Surrogate-model predictions

formula & theory & remark & work of separation [J m-2] \\
\hline
Ga(010) on TiO$_2$(110) (brookite structure) & ML-predicted r2SCAN+rVV10 & this method failed a lab check: a work of adhesion's change between two substrates & 0.66 \\
cubic ZnS(110) with a La$_2$Hf$_2$O$_7$(110) overlayer & ML-predicted r2SCAN+rVV10 & - & 0.79 \\